# Values estimated by a neural network for known or invented materials (not calculations)

ML-BEEF-vdW, on RPBE's structures gives the (0001) surface of CsNi2In9 (P6/mmm) a ΔE_CO* (BEEF-vdW) of -0.77 eV.
ML-DFT-r2SCAN gives the (010) surface of Mn3CoGe2 (Ibam) a ΔE_CO* (r2SCAN) of -0.93 eV.